ML-r²SCAN on a learned potential's paths predicts that Mg vacancy (V_Mg) diffusion in Mg-Ni compound MgNi2 (Fd-3m, no. 227) (path: the easiest) has an activation energy for migration of 0.9 eV.
ML-r2SCAN meta-GGA predicts that Cs4ZnBi2 (R-3m) has a r2SCAN-calculated ε_inf of 5.5.
ML-r²SCAN+rVV10 with HSE06 band edges predicts that Li_Zn in ordered Mg0.25Hg0.25Zn0.5Te (I-42m, no. 121) (defect formation energy minimized over growth conditions) (remark: further charges may be stable) has a formation energy with the Fermi level at midgap of 0.0 eV.
ML-r2SCAN meta-GGA gives Au2InAsTe4 (I-42m, no. 121) a predicted band-gap energy of 0.0 eV.
ML-HSE06 hybrid DFT gives magnesium beryllium zinc sulfide (MgBeZn2S4) (P-1, no. 2) a formation energy from the elements of -1.1 eV per atom.
ML-r²SCAN+rVV10 gives neutral V_Te in strontium calcium telluride (Sr2CaTe3) (Immm, no. 71) (Te-rich conditions) an E_form of 4.7 eV.
ML-r²SCAN+rVV10 with HSE06 band edges predicts that a Pm-3n Mo3Si(110) contact on Pm-3m PbTiO3(110) (remark: this method failed a lab check) has a Schottky barrier Φn of 0.2 eV.
an ML model of a dielectric-dependent hybrid + spin-orbit coupling predicts that a BiYO3/BaTiO3 heterostructure, pseudomorphic on BaZr0.5Sn0.5O3(001) (remark: this method failed a lab check) has a CBO (BaTiO3 − BiYO3) of -1.3 eV.
ML-r²SCAN with HSE06's shift gives silver-germanium-antimony-selenium glass (6 at.% Ag, 18 at.% Ge, 21 at.% Sb and 55 at.% Se) (remark: a learned potential made the glass; this method failed a lab check) a predicted band gap energy by the Tauc method of 1.2 eV.
ML-r²SCAN+rVV10 predicts that Pa3SiAs3S15 (P-1) has an electron effective mass m* of 13 m_0.
an ML model of a learned potential gives germanium-antimony-selenium glass (9 at.% Ge, 9 at.% Sb and 82 at.% Se) a density of 4.3 g/cc.
ML-r2SCAN meta-GGA predicts that the La-Pd-Zn-In compound La4PdZn2In (R-3m, no. 166) has a predicted band-gap energy of 0.0 eV.
an ML model of a dielectric-dependent hybrid + spin-orbit coupling gives a β-Al1.25In0.5Ga0.25O3/β-Ga1.75In0.25O3 heterostructure, pseudomorphic on β-Al0.25Ga1.75O3(−201) (remark: this method failed a lab check) a VBO (β-Al1.25In0.5Ga0.25O3 − β-In0.25Ga1.75O3) of 0.0 eV.
ML-HSE06 + spin-orbit coupling predicts that an AlSb0.875As0.125/Al0.1875Ga0.8125As0.0625Sb0.9375 heterostructure, pseudomorphic on Zn0.5625Cd0.4375Se(001) (remark: this method failed a lab check) has a CBO (Al0.1875Ga0.8125As0.0625Sb0.9375 − AlAs0.125Sb0.875) of 0.1 eV.
ML-r2SCAN meta-GGA gives the (1 1 0) surface plane of copper beryllium aluminum selenide (CuBe2AlSe4) (Pmn2_1, no. 31) an E_vac − E_VBM of 5.6 eV.
ML-r²SCAN+rVV10 with HSE06 band edges gives the ZrN(100)–MoTe2 monolayer interface (remark: this method failed a lab check) a Schottky barrier Φn of 0.4 eV.
ML-r²SCAN+rVV10 gives C6H6BrNO (P2_1/c, no. 14) (remark: without LO-TO splitting) a top zone-centre optical mode of 3290 1/cm.
ML-r2SCAN meta-GGA predicts that an Er5Si3/Si(110) Schottky contact has an interfacial energy γ of 0.6 J/m².
ML-r2SCAN meta-GGA predicts that Cs21K3Ga8S24 (C2/m) has a static k value of 9.
an ML model of the study of adsorption in HSE06+D4 (starting from r²SCAN+rVV10's structures) predicts that the (1 0 0) surface plane of beryllium gallium oxide (BeGa2O4) (Fd-3m, no. 227) has a H adsorption energy (HSE06+D4) of 0.0 eV.
ML-HSE06 hybrid DFT predicts that BiP3O6 (P-3, no. 147) has a predicted band-gap energy of 3.6 eV.
ML-r²SCAN+rVV10 gives Cu2NaSbSe4 (I-42m, no. 121) an electron effective mass m* of 0.18 m_0.
ML-r²SCAN+U predicts that potassium sodium manganese oxide (K2NaMnO4) (Fddd, no. 70) has an effective mass (holes) of 8 m_0.
ML-r²SCAN+rVV10 gives ZnP2S6 (Pbcn, no. 60) a formation energy from the elements of -0.3 eV per atom.
ML-r2SCAN meta-GGA gives amorphous Co80Y8W12 (remark: a learned potential made the glass) a density of 9.8 g/cc.
ML-r2SCAN meta-GGA predicts that the Co–Si antisite pair in iron cobalt silicide (Fe3Co21Si8) (P-1, no. 2) (charge: 0) has a total energy change on exchanging the positions of two nearby atoms of 0.0 eV.
ML-r2SCAN meta-GGA gives the Ru–Nb antisite pair in Zr-Nb-Ru compound Zr2Nb3Ru (P6_3/mmc, no. 194) (charge: 0) a total energy change on exchanging the positions of two nearby atoms of 0.5 eV.
ML-r²SCAN+rVV10 gives the Ca(001)–β-gallia-type Ga2O3(010) interface (remark: this method failed a lab check) an interfacial work of separation of 2.7 J/m².
ML-r²SCAN+rVV10 with HSE06 band edges predicts that Tl(0001) on KCl(001) (rock salt structure) has a Schottky barrier Φn of 2.5 eV.
ML-r2SCAN meta-GGA predicts that TbHP4O12 (P2_1/c, no. 14) (remark: without LO-TO splitting) has a top zone-centre optical mode of 2545 1/cm.
ML-r2SCAN meta-GGA predicts that BiN2F3 (Amm2, no. 38) has a static k value of 9.
ML-r²SCAN+rVV10 with HSE06 band edges gives a R-3m Bi3Se4(0001) contact on Pnma SrGd2O4(001) (remark: this method failed a lab check; 4f levels left out) a Schottky barrier Φn of 2.9 eV.